Crystal & Symmetry & Functional & Maximum longitudinal piezoelectric strain coefficient [pC/N] \\
\hline
Cu$_{2}$BeSiSe$_{4}$ & No. 121 & ML-DFT-r2SCAN & 1 \\
Ba$_{3}$Mn$_{3}$Si$_{4}$O$_{17}$ & No. 102 & ML-DFT-r2SCAN & 4 \\
ScAlN2 & Pmc21 & ML-DFT-r2SCAN & 58 \\
Ag$_{3}$TaSe$_{3}$Te & No. 160 & ML-r2SCAN+rVV10 and r2SCAN & 6 \\
Sc$_{2}$Te$_{2}$S & No. 160 & ML-r2SCAN+rVV10 and r2SCAN & 12 \\
Sr$_{4}$Te$_{6}$O$_{19}$ & No. 197 & ML-DFT-r2SCAN & 14 \\
KTiON & No. 29 & ML-DFT-r2SCAN & 11 \\
MgMnO(AsO4) & Cc & ML-r2SCAN+U and HSE06 & 5 \\
LaBiIn$_{2}$O$_{6}$ & No. 44 & ML-DFT-r2SCAN & 15 \\
MgInAsSe & R3m & ML-r2SCAN+rVV10 and r2SCAN & 3 \\
Mg5OS4 & I4 & ML-r2SCAN+rVV10 and r2SCAN & 5 \\
La$_{3}$Y$_{4}$Lu$_{13}$Ti$_{3}$O$_{36}$ & No. 5 & ML-r2SCAN and HSE06 & 2 \\
La$_{3}$Lu$_{13}$O$_{24}$ & No. 5 & ML-r2SCAN and HSE06 & 1 \\
Mg$_{2}$SiB$_{2}$O$_{7}$ & No. 113 & ML-DFT-r2SCAN & 1 \\
Ca$_{3}$La$_{3}$(BO$_{3}$)$_{5}$ & No. 186 & ML-DFT-r2SCAN & 1 \\
Ca$_{2}$TiB$_{2}$O$_{7}$ & No. 113 & ML-DFT-r2SCAN & 1 \\